Machine-learning estimates, not calculations

Si2N2O (Cmc21), W on Si's site next to interstitial Cu | estimated HSE06 | association energy for W_Si(0) + Cu_i(+1) → W_Si–Cu_i(+1) 0.67 eV
beta-Si3N4, As substituting for Si next to Zn replacing a Si atom | ML-predicted HSE06 | pair binding energy for a Fermi level at the valence band's top 0.34 eV